# A fitted model's guesses for materials that may not exist (not calculations)

crystal & method & unrelaxed work of adhesion [J/m²] \\
\hline
h-BN monolayer contacted by IrO2(110) & ML-r2SCAN+rVV10 & 0.7 \\
PtSe2 monolayer contacted by PdTe2 & ML-r2SCAN+rVV10 & 0.3 \\
BiOCl monolayer contacted by Cu(110) & ML-r2SCAN+rVV10 & 0.5 \\
monolayer BiOBr on Ir(110) & ML-r2SCAN+rVV10 & 0.8 \\